crystal  method  remark  result
tetragonal AlInAs2(112) [zincblende (110)]/mullite-type Bi2Al4O9(001)  ML-r²SCAN+rVV10 with HSE06 band edges  -  valence band step from Bi2Al4O9 to AlInAs2 2.12 eV
cubic LuNiSb(100)/cubic SrSe(100)  ML-r²SCAN+rVV10 with HSE06 band edges  -  valence band step from SrSe to LuNiSb 2.51 eV
hexagonal GaN(0001)A/orthorhombic RuP2(101)  ML-r²SCAN+rVV10 with HSE06 band edges  -  valence band step from RuP2 to GaN -1.36 eV
rhombohedral RbTmS2(0001)/cubic GaAs(110)  ML-r²SCAN+rVV10 with HSE06 band edges  4f levels left out  valence band step from GaAs to RbTmS2 0.93 eV
P4/nmm BiOF(001) on Pn-3m Cu2O(110)  ML-r²SCAN+rVV10 with HSE06 band edges  -  valence band step from Cu2O to BiOF -3.13 eV
trigonal SrMg2As2(0001)/orthorhombic perovskite PrInO3(110)  ML-r²SCAN+rVV10 with HSE06 band edges  4f levels left out  valence band step from PrInO3 to SrMg2As2 2.45 eV
α-SnWO4(010)/tetragonal Sr3SiO5(100)  ML-r²SCAN+rVV10 with HSE06 band edges  -  valence band step from Sr3SiO5 to SnWO4 0.63 eV
P21/c ZrO2(111) on F-43m BeTe(100)  ML-r²SCAN+rVV10 with HSE06 band edges  -  valence band step from BeTe to ZrO2 -3.94 eV